Within ML-r2SCAN, an isolated Ga impurity in bcc Ta is found to have a heat of solution ΔH_sol from the pure element of -0.40 eV.